Calculated results with some random noise added

## cadmium telluride CdTe, gallium-indium pair (Ga_Cd–In_Cd)
approximate HSE06 results
transition level above valence band (+2/0): 1.21 eV

## β-Si3N4, interstitial hydrogen (H_i)
approximate HSE06 results
transition level above valence band (+1/-1): 3.54 eV

## diamond cubic Si (space group Fd-3m), Al on Si's site next to Se on Si's site
approximate HSE06 results
transition level above valence band (+1/0): 1.04 eV

## bixbyite In2O3, gallium-fluorine pair (Ga_In–F_i)
approximate HSE06 results
remark: Ga_In–F_i can rearrange into a lower defect
transition level above valence band (0/-1): 1.56 eV

## HfZrO4 (space group Pc), La on Hf's site next to Ta on Hf's site, an ordered alloy
approximate HSE06 results
transition level above valence band (0/-1): 4.9 eV

## α-quartz SiO2 (space group P3221), Zr on Si's site next to interstitial Li
approximate HSE06 results
remark: the host may rearrange around Zr_Si–Li_i(-1)
transition level above valence band (0/-1): 6.58 eV

## zinc-blende AlAs (space group F-43m), C on As's site next to C on As's site
approximate HSE06 results
remark: at or just beyond a band edge in HSE06
transition level above valence band (-1/-2): 0.25 eV

## sapphire (Al2O3), carbon-magnesium pair (C_O–Mg_Al)
approximate HSE06 results
transition level above valence band (0/-1): 3.23 eV

## beta-Ga2O3 (space group No. 12), lithium-nitrogen pair (Li_Ga–N_O)
approximate HSE06 results
transition level above valence band (+3/+2): 1.34 eV

## gallium antimonide GaSb, gallium-zinc pair (Ga_Sb–Zn_Ga)
approximate HSE06 results
transition level above valence band (-1/-2): 0.51 eV

## ZrSiO4 (space group I41/amd), F on O's site next to a vacancy of O
approximate HSE06 results
transition level above valence band (+1/-1): 5.46 eV

## tetragonal SrTiO3, fluorine-magnesium pair (F_O–Mg_Ti)
approximate HSE06 results
remark: sensitive to the host's soft mode; the perfect host can distort, which the reference lacks; the host may rearrange around F_O–Mg_Ti(+1)
transition level above valence band (+1/-1): 0.27 eV

## anatase TiO2, magnesium-yttrium pair (Mg_Ti–Y_Ti)
approximate HSE06 results
remark: the host may rearrange around Mg_Ti–Y_Ti(+1); a lower state of Mg_Ti–Y_Ti(+1) may be missing; the host may rearrange around Mg_Ti–Y_Ti(0)
transition level above valence band (+1/0): 1.27 eV

## c-BN, beryllium-hydrogen pair (Be_B–H_i)
approximate HSE06 results
transition level above valence band (0/-2): 4.68 eV

## ferroelectric orthorhombic HfO2, magnesium-silicon pair (Mg_Hf–Si_Hf)
approximate HSE06 results
transition level above valence band (-2/-3): 5.08 eV

## aluminum nitride AlN, carbon-titanium pair (C_N–Ti_Al)
approximate HSE06 results
transition level above valence band (0/-1): 4.66 eV

## monoclinic ZrO2 (space group P21/c), Hf on Zr's site next to Nb on Zr's site
approximate HSE06 results
transition level above valence band (0/-1): 4.01 eV

## magnesium oxide MgO, scandium-scandium pair (Sc_Mg–Sc_Mg)
approximate HSE06 results
transition level above valence band (+2/+1): 4.73 eV

## InGaZnO4 (space group P2/m), Li on Zn's site next to a vacancy of In, an ordered alloy
approximate HSE06 results
remark: Li_Zn–v_In(+1) can rearrange into a lower defect; the host may rearrange around Li_Zn–v_In(+1); a lower state of Li_Zn–v_In(+1) may be missing; Li_Zn–v_In(0) can rearrange into a lower defect; the host may rearrange around Li_Zn–v_In(0); Li_Zn–v_In can rearrange into a lower defect
transition level above valence band (+1/0): 0.43 eV

## gallium nitride GaN, manganese-scandium pair (Mn_Ga–Sc_Ga)
approximate HSE06 results
transition level above valence band (+2/+1): -0.43 eV